1. BiLaSr₄Te₄ (No. 87): ML-r²SCAN+rVV10 average electron effective mass 0.38 m0
2. barium zirconium sulfide (No. 62), interchange of one Ba atom and one Zr atom, charge: 0: ML-r2SCAN close anti-site pair energy 3.71 eV
3. double-layer ZrNbSe₄: ML-r²SCAN+rVV10 (remark: this method failed a lab check) work of separation 0.339 J/m2
4. orthorhombic zinc tantalate, nitrogen replacing oxygen: ML-HSE06 (remark: further charges may be stable) (+/0) defect level above the top of the valence band 1.38 eV